CaMgTe2S2 (P21) | ML-DD-r2SCANH with spin-orbit coupling | predicted electronic band gap: 1.2 eV
CsLiBrCl (Cmcm) | ML-HSE | predicted electronic band gap: 6.1 eV
terbium oxide (Tb2O3) (C2/c) | ML-HSE (remark: 4f levels left out) | predicted electronic band gap: 5.5 eV
C9H14AuN3O5 (P-1) | ML-HSE | predicted electronic band gap: 4.1 eV
CuMgSbS3 (Cm) | ML-HSE | predicted electronic band gap: 1.8 eV
V7IrI7ClO32 (Pm) | ML-HSE | predicted electronic band gap: 1.9 eV
Cs2CN2 (Immm) | ML-HSE | predicted electronic band gap: 3.7 eV
In2AlP3 (P3m1) | ML-HSE06 with spin-orbit coupling | predicted electronic band gap: 1.9 eV
BaSr2F8 (R-3m) | ML-HSE | predicted electronic band gap: 2.2 eV
lanthanum rhodium selenide (La3RhSe2) (P-3m1) | ML-HSE | predicted electronic band gap: 0.0 eV
mercury strontium beryllium selenide (Hg2SrBeSe4) (Pc) | ML-HSE | predicted electronic band gap: 1.6 eV
cerium hafnium titanium oxide (Ce14Hf7TiO44) (P1) | ML-HSE | predicted electronic band gap: 3.5 eV
barium strontium calcium oxide (BaSrCa6O8) (C2/m) | ML-HSE | predicted electronic band gap: 4.5 eV
cesium mercury cadmium phosphide (Cs28HgCd7P14) (R-3) | ML-DD-RSH-CAM with r2SCAN's spin-orbit coupling | predicted electronic band gap: 1.7 eV
Ni2InSn2 intermetallic (Pmmn) | ML-HSE | predicted electronic band gap: 0.0 eV
Cd5Te4S (R3m) | ML-HSE | predicted electronic band gap: 1.1 eV
Mg15SnTe16 (I-43m) | ML-DD-RSH-CAM with spin-orbit coupling | predicted electronic band gap: 2.5 eV
CoGaCr4S8 (F-43m) | ML-HSE | predicted electronic band gap: 1.2 eV
Ba3Te2S (Immm) | ML-HSE | predicted electronic band gap: 2.3 eV
BiSi2Se6 (P21) | ML-HSE | predicted electronic band gap: 1.8 eV
Ag2OF (Cmmm) | ML-HSE | predicted electronic band gap: 0.0 eV
magnesium phosphide (Mg3P2) (Pnma) | ML-HSE | predicted electronic band gap: 2.0 eV
cesium titanium fluoride (Cs4TiF10) (C2) | ML-GW (G₀W₀@r2SCAN) | predicted electronic band gap: 6.0 eV
Mg3Ga2O7 (P2/c) | ML-HSE | predicted electronic band gap: 4.4 eV